Machine-learning estimates, not calculations

According to surrogate r²SCAN+rVV10, Tc(0001) (P6_3/mmc)/WB2(0001) (P6_3/mmc) has a separation work of 5.6 J/m².

At the surrogate r²SCAN+rVV10 level, ZnGa2O4(111) (Fd-3m)/BiNbO4(010) (Pnna) shows a separation work of 2.47 J/m².

According to surrogate r²SCAN+rVV10, BaCl2(001) (Pnma)/ScTaO4(010) (P2/c) has a separation work of 0.58 J/m².

At the surrogate r²SCAN+rVV10 level, V3Sn(111) (Pm-3n)/ThO2(111) (Fm-3m) (remark: this method failed a lab check: work of separation) shows a separation work of 2.32 J/m².